SrNiMo₂O₈ [C2, no. 5], (100) surface, from the bulk band edges; ML-DFT-r2SCAN; ionisation energy 8.05 eV
Ta5O2 [C2/c], (001) surface; ML-DFT-r2SCAN; workfunction 4.07 eV